Estimated by a model fitted to DFT

formula, symmetry, system, method, remark, result
3C-SiC, -, single B atom replacing C with the Ni_i defect as its nearest neighbour, ML-estimated HSE06, -, pair binding energy at total charge +1 1.57 eV
HfO2, Pca21, complex of Fe replacing a Hf atom and Ti replacing a Hf atom, ML-estimated HSE06, -, stabilization energy of the pair in Fe_Hf(-2) + Ti_Hf(0) → Fe_Hf–Ti_Hf(-2) 0.18 eV
m-ZrO2, -, Sr on Zr's site next to Te on O's site, ML-estimated HSE06, -, binding energy (attraction positive) for Sr_Zr(-2) + Te_O(0) → Sr_Zr–Te_O(-2) 0.66 eV
wurtzite GaN, P63mc, Hf_Ga-Sn_Ga pair, ML-predicted HSE06, shallow levels aren't counted, energy of the +2/+1 transition above the valence band top 3.09 eV